Estimated by a model fitted to DFT

crystal, functional, remark, work of separation [J/m^2]
In(101) on BN(110) (zinc blende structure), surrogate r2SCAN+rVV10, this method failed its lab check, 0.64
LiPb(112̄0) (R3̄m)/LuNiSb(110) (F4̄3m), surrogate r2SCAN+rVV10, this method failed a lab check: work of separation, 1.45
Bi₂In₄S₉(001) (P2₁/m)/SmSI(0001) (R3̄m), surrogate r2SCAN+rVV10, -, 0.2
I41/amd YSi2(103) on I41md TaP(103), surrogate r2SCAN+rVV10, -, 1.98
Im-3m Cr(111) on Pm-3n V3Sb(111), surrogate r2SCAN+rVV10, -, 4.81
ThSe(100) (Fm3̄m)/YSi₂(101̄0) (P6/mmm), surrogate r2SCAN+rVV10, -, 1.42
C(0001) (P6₃/mmc)/MoO₂(010) (P2₁/c), surrogate r2SCAN+rVV10, -, 0.54
Pm-3m LaB6(111) on Pnma SrCaSi(100), surrogate r2SCAN+rVV10, this method failed a lab check: work of separation, 1.03
Pt₃Ge(112) (I4/mcm)/ZnS(110) (F4̄3m), surrogate r2SCAN+rVV10, this method failed a lab check: work of separation, 1.28
Ti₅Si₄(100) (P4₁2₁2)/CdS(101̄0) (P6₃mc), surrogate r2SCAN+rVV10, this method failed a lab check: work of separation, 1.81
CuAl₂(211) (I4/mcm)/TiTe₂(0001) (P3̄m1), surrogate r2SCAN+rVV10, -, 0.81
SrPd₅(101̄0) (P6/mmm)/Ni₃B(010) (Pnma), surrogate r2SCAN+rVV10, -, 4.01